Surrogate-model predictions for real and hypothetical materials:

With ML-r²SCAN, we obtain for an isolated P solute atom in Ag in P6₃/mmc a heat of solution from its element of 0.68 eV.